{"formula": "rhombohedral Pb2Sb2Se4S", "sg": "R32", "xc": "ML-r2SCAN+rVV10", "electron band mass [m0]": 0.211}
{"formula": "Ba2(NO3)(OH)3", "sg": "P-62m", "xc": "ML-r²SCAN", "static dielectric constant": 8.7}
{"formula": "rhombohedral Ba3Ir", "sg": "R-3", "case": "(0001) surface plane", "xc": "ML-r²SCAN", "meta-GGA (r2SCAN) adsorption energy for *F [eV]": -2.80}
{"formula": "monoclinic GaSbS", "sg": "Cm", "case": "(0 1 0) surface plane, from the bulk band edges", "xc": "ML-r2SCAN+rVV10", "E_vac − E_VBM [eV]": 5.25}
{"formula": "a-Hf-Zr-Al-O (cation ratio Hf:Zr:Al = 52:33:15)", "xc": "ML-r²SCAN", "remark": "a learned potential made the glass", "εs": 19.3}
{"formula": "hilgardite-type Ba2B5O9Cl", "xc": "ML-r²SCAN", "remark": "without LO-TO splitting", "maximum zone-center phonon frequency (no LO-TO splitting) [cm^-1]": 1503}
{"formula": "rhombohedral Ca2AgO2Cl", "sg": "R-3m", "xc": "ML-r²SCAN", "mh* [m0]": 7.5}
{"formula": "cubic BaPd3Si5", "sg": "P213", "xc": "ML-r²SCAN", "compression modulus [GPa]": 115}